Machine-learning estimates, not calculations

monoclinic HfO2, Ba at a Hf site next to an extra, interstitial O atom
functional: ML-HSE06
remark: shallow levels aren't counted
ε(+1/0) above the valence band maximum: 0.84 eV

4H-SiC, Re_i with charge +1
functional: estimated HSE06
migration barrier: 2.96 eV

tetragonal SrTiO3, complex of Li replacing a Ti atom and Sn substituting for Ti
functional: estimated HSE06
energy lowering upon pairing, Li_Ti(-1) + Sn_Ti(0) + h⁺ → Li_Ti–Sn_Ti(0): 0.2 eV

Pt, Zn substituting Pt and migrating via a Pt vacancy, fcc
functional: ML-r2SCAN
migration barrier: 1.32 eV

fluorite CaF2, Ta_int(+5)
functional: estimated r2SCAN
migration enthalpy: 3.21 eV

Hf0.5Zr0.5O2 in hafnia's polar orthorhombic form, with Hf and Zr in alternate (001) planes, Na on Zr's site next to W on Hf's site
functional: estimated HSE06
charge-neutral pair binding energy: 4.84 eV

α-quartz GeO2, 1NN complex of a vacancy on the Ge sublattice with one Co atom in an interstitial position
functional: ML-predicted HSE06
binding energy associated with v_Ge(-4) + Co_i(+1) → v_Ge–Co_i(-3): 4.54 eV

anatase TiO2, 1NN complex of one F atom in place of a host O atom with Br at a site normally held by O
functional: ML-estimated HSE06
neutral-state association energy: -0.02 eV

Si, complex formed by an interstitial cobalt atom and an interstitial vanadium atom
functional: ML-estimated HSE06
E_bind (energy released on pairing) for (Co_i-vanadium_i)^{2+} formed from Co_i^{1+} + vanadium_i^{1+}: 0.06 eV

bixbyite In2O3, Al on In's site next to Cu on In's site
functional: ML-HSE06
remark: shallow levels aren't counted
transition level above valence band (-1/-2): 1.93 eV

wurtzite AlN (P63mc), C interstitial beside substitutional S on the N sublattice
functional: ML-predicted HSE06
remark: shallow levels aren't counted
ε(+3/+2) − E_V: 1.19 eV

sinoite (Si2N2O), complex of an As atom occupying a N site and substitutional Si on the O sublattice
functional: estimated HSE06
remark: shallow levels aren't counted
ε(+2/+1) − E_V: 1.4 eV